These calculated values have been blurred a little, so none is exact

Task: estimate the approximate HSE06 result for N on O's site next to interstitial H in hexagonal La2O3 [P-3m1] (remark: N_O–H_i(+5) may not be converged; N_O(+4) may not be converged).
Answer: binding energy for N_O^4+ + H_i^+ → (N_O–H_i)^5+ (> 0 is attractive) -0.02 eV

Task: estimate the approximate HSE06 result for the Ge–Te complex (Ge_Si–Te_Si) in silicon.
Answer: binding energy for Ge_Si^0 + Te_Si^0 → (Ge_Si–Te_Si)^0 (> 0 is attractive) -0.07 eV

Q: What does approximate HSE06 give for the N–O complex (N_S–O_S) in 2H-molybdenum disulfide?
A: The binding energy for n-type limit, E_F = E_c (> 0 is attractive) is -0.02 eV.

Task: estimate the approximate HSE06 result for the Ca–Si complex (Ca_Al–Si_Al) in sapphire (alumina) (remark: some electrons of Ca_Al–Si_Al(-4) may be the host's own; the host may rearrange around Ca_Al–Si_Al(-4); some electrons of Si_Al(-3) may be the host's own).
Answer: binding energy for Ca_Al^- + Si_Al^3- → (Ca_Al–Si_Al)^4- (> 0 is attractive) -0.18 eV